Estimated by a model fitted to DFT

R-3m Ti5Al2C3(0001) on Pm-3m Ti3AlC(110); ML-predicted r²SCAN+rVV10; ideal work of separation 4.13 J/m²